Calculated results with some random noise added

diamond cubic Si, In in place of one Si atom next to Pt at a Si site
functional: approximate HSE06
binding energy (Fermi level at mid-gap): 0.72 eV